These calculated values have been blurred a little, so none is exact.

The approximate r2SCAN+rVV10 with HSE06 band edges prediction for the valence offset (film less substrate) of CaS(100) [Fm-3m] with a GaSb(100) [F-43m] overlayer is about 2.61 eV.
Method: approximate r2SCAN+rVV10 with HSE06 band edges; property: valence offset (film less substrate); structure: CdS(11-20) [P63mc] with a CaH2(100) [Pnma] overlayer; value: about -0.41 eV.
Turning to Xe(110) [Fm-3m] with a LaAlO3(110) [Pm-3m] overlayer, the approximate r2SCAN+rVV10 with HSE06 band edges valence offset (film less substrate) amounts to 1.27 eV.
For the valence offset (film less substrate) of AgIn5Se8(001) [P-42m] with a CdGeAs2(100) [I-42d] overlayer, approximate r2SCAN+rVV10 with HSE06 band edges yields 1.5 eV.
At the approximate r2SCAN+rVV10 with HSE06 band edges level, the valence offset (film less substrate) for LiTaO3(11-20) [R3c] with a KLaTe2(10-11) [R-3m] overlayer is about 3.16 eV.
Checked the approximate r2SCAN+rVV10 with HSE06 band edges valence offset (film less substrate) for Au2O3(100) [Fdd2] with a K2S3(110) [Cmc21] overlayer and got 0.57 eV.
The entry for PtO2(100) [Pnnm] with an InGaP2(112) [P-4m2] [zincblende (110)] overlayer records the approximate r2SCAN+rVV10 with HSE06 band edges valence offset (film less substrate) as 0.90 eV.
The table lists the approximate r2SCAN+rVV10 with HSE06 band edges valence offset (film less substrate) for Ho2O3(100) [Ia-3] with a ZnSnF6(01-12) [R-3] overlayer (remark: 4f levels left out) as -3.54 eV.
The approximate r2SCAN+rVV10 with HSE06 band edges number for the valence offset (film less substrate) of BiInO3(110) [Pna21] with an As2O5(100) [P212121] overlayer is about -0.7 eV.
What does approximate r2SCAN+rVV10 with HSE06 band edges give for the valence offset (film less substrate) of RuAs2(010) [Pnnm] with a HfO2(111) [Fm-3m] overlayer? about -1.61 eV.
The valence offset (film less substrate) for SnO2(100) [P42/mnm] with a PbI2(0001) [P63mc] overlayer, according to approximate r2SCAN+rVV10 with HSE06 band edges, is about 2.4 eV.
Approximate r2SCAN+rVV10 with HSE06 band edges predicts the valence offset (film less substrate) for BaTiO3(100) [Amm2] with an AlInAs2(100) [P-4m2] [zincblende (110)] overlayer to be about 3.01 eV.
In the case of P63/mmc BN(0001) on C2/m Y2Si2O7(110), the valence offset (film less substrate) from approximate r2SCAN+rVV10 with HSE06 band edges is 0.65 eV.
The entry for P213 ZrOS(110) on Ia-3d Y3Al5O12(110) records the approximate r2SCAN+rVV10 with HSE06 band edges valence offset (film less substrate) as 1.94 eV.
What does approximate r2SCAN+rVV10 with HSE06 band edges give for the valence offset (film less substrate) of La2O3(0001) [P-3m1] with a LaAlO3(110) [Pm-3m] overlayer? about -0.1 eV.
For Fm-3m PbS(100) on I-42m Cu2CdGeTe4(001), approximate r2SCAN+rVV10 with HSE06 band edges gives the valence offset (film less substrate) as about -0.49 eV.
The approximate r2SCAN+rVV10 with HSE06 band edges valence offset (film less substrate) for SrP(10-10) [P-62m] with a Cu3TaTe4(110) [P-43m] overlayer is -0.77 eV.
